According to ML-r²SCAN, Al2GeO4 (#7) has a vibrational zero-point energy of 82 meV/atom. According to ML-r²SCAN, Hf4GeRh2S7 (#132) has a vibrational zero-point energy of 37.2 meV/atom. According to ML-r2SCAN+rVV10, KDySiS4 (#4) has a vibrational zero-point energy of 42.3 meV/atom. According to ML-r2SCAN+rVV10, Ba3La6ZnNO6 (#123) has a vibrational zero-point energy of 33.5 meV/atom. At the ML-r²SCAN level, Sr3MgPtO6 (R-3c) shows a vibrational zero-point energy of 57.1 meV/atom. According to ML-r2SCAN+rVV10, K2PrCl5 (#62) has a vibrational zero-point energy of 25.8 meV/atom. At the ML-r²SCAN level, ScIr2B2C (#139) shows a vibrational zero-point energy of 67.9 meV/atom. According to ML-r²SCAN, Y2In3 (P-3m1) has a vibrational zero-point energy of 19.5 meV/atom. According to ML-r²SCAN, Ca3Rh2O6 (#15) has a vibrational zero-point energy of 61.3 meV/atom. At the ML-r²SCAN level, MgAl2HfO6 (#15) shows a vibrational zero-point energy of 80 meV/atom. At the ML-r2SCAN+rVV10 level, Mg3Al2Se6 (#143) shows a vibrational zero-point energy of 36.9 meV/atom. According to ML-r2SCAN+rVV10, Cs6MgHBr4Cl3 (P-1) has a vibrational zero-point energy of 22.7 meV/atom. According to ML-r²SCAN, ZrPd3 (#221) has a vibrational zero-point energy of 26.6 meV/atom. At the ML-r²SCAN level, CaIrF6 (#148) shows a vibrational zero-point energy of 50.1 meV/atom. According to ML-r²SCAN, SrLaAuS3 (#63) has a vibrational zero-point energy of 27.6 meV/atom. At the ML-r²SCAN level, Hf2PtSi (#194) shows a vibrational zero-point energy of 29.2 meV/atom. At the ML-r²SCAN level, SnP2O6 (stannous metaphosphate) (#15) shows a vibrational zero-point energy of 93 meV/atom. According to ML-r²SCAN, Zn3Ga2SeS5 (#146) has a vibrational zero-point energy of 38.8 meV/atom. According to ML-r2SCAN+U, NiMoO4 (nickel(II) molybdate) (#139) has a vibrational zero-point energy of 71.6 meV/atom. At the ML-r2SCAN+rVV10 level, MgSnSbAs (R3m) shows a vibrational zero-point energy of 28.4 meV/atom. According to ML-r²SCAN, GdBi2O4Br (#123) has a vibrational zero-point energy of 45.8 meV/atom. According to ML-r²SCAN, Pt2Ni (#140) has a vibrational zero-point energy of 26.4 meV/atom. According to ML-r2SCAN+rVV10, BaCuCrTe3 (#11) has a vibrational zero-point energy of 21.7 meV/atom. According to ML-r2SCAN+U, LaBi2CrO6 (#31) has a vibrational zero-point energy of 53.4 meV/atom. At the ML-r2SCAN+rVV10 level, PbS2 (Pa-3) shows a vibrational zero-point energy of 28.3 meV/atom. At the ML-r²SCAN level, InGaTeO6 (#163) shows a vibrational zero-point energy of 73.9 meV/atom. According to ML-r2SCAN+rVV10, Cs3Lu2Sc7Te12 (#12) has a vibrational zero-point energy of 21.2 meV/atom. According to ML-r2SCAN+U, CaMoBr6 (#148) has a vibrational zero-point energy of 22.5 meV/atom. According to ML-r²SCAN, K3RbAl2O12 (#6) has a vibrational zero-point energy of 67.2 meV/atom. At the ML-r2SCAN+rVV10 level, BaCdGe4P4 (P1) shows a vibrational zero-point energy of 36.7 meV/atom. According to ML-r²SCAN, TiPbC4Se3S3 (#1) has a vibrational zero-point energy of 68.4 meV/atom. At the ML-r2SCAN+rVV10 level, CsLi2Cl3 (#60) shows a vibrational zero-point energy of 34.8 meV/atom.